Estimated by a model fitted to DFT

Crystal & System & Functional & Remark & Ε(-3/-4) referenced to the valence band edge [eV] \\
\hline
2H-MoS2 & complex of substitutional Ga on the Mo site and a single Sc atom replacing Mo at nearest-neighbour separation & surrogate HSE06 & shallow levels aren't counted & 1.38 \\